monoclinic Ba2V12Fe3Ni12PbO48 (Pm) by ML-r2SCAN+U -> m_h* 25.8 m0
Sm3NiAlS7 (P63) by ML-r2SCAN+rVV10 -> m_h* 2.71 m0
trigonal NaCaLaH6 (P3) by ML-DFT-r2SCAN -> m_h* 1.77 m0
triclinic C10H12N4O2CrZn (P-1) by ML-r2SCAN+rVV10 -> m_h* 20.5 m0
tetragonal Mg23ZnSb4P4N8 (P4/mmm) by ML-HSE06 with spin-orbit coupling where it matters, averaged at 300 K, over all directions -> average effective mass of holes with the HSE06 hybrid functional 0.43 m0
monoclinic Bi2As2O5S (C2/m) by ML-DFT-r2SCAN -> m_h* 1.39 m0
monoclinic Ca4Ho2MgNb2O13 (P21/c) by ML-DFT-r2SCAN -> m_h* 6.1 m0
monoclinic B11H10S2O2 (P21) by ML-r2SCAN+rVV10 -> m_h* 10.0 m0
triclinic ZnIn3AsS4 (P1) by ML-r2SCAN+rVV10 -> m_h* 0.78 m0
trigonal HgBr2 (P3m1) by ML-r2SCAN+rVV10 -> m_h* 1.73 m0
cubic BaCaHfMnO6 (Fm-3m) by ML-r2SCAN+U -> m_h* 2.01 m0
monoclinic Tl2Ge2S5 (C2/c) by ML-r2SCAN+rVV10 -> m_h* 1.52 m0